Surrogate-model predictions for real and hypothetical materials:

[ML-r2SCAN and HSE06] IrBi4TiSrO12 (P-1): optical permittivity ε_opt = 7.32
[ML-DFT-r2SCAN] ScAs3S6 (P63): r2SCAN high-frequency relative permittivity = 7.43
[ML-DFT-HSE06] RbPbPO4 (Pnma): optical permittivity ε_opt = 3.06
[ML-PBEsol+U] VHo2O5 (Pna21): optical permittivity ε_opt = 4.92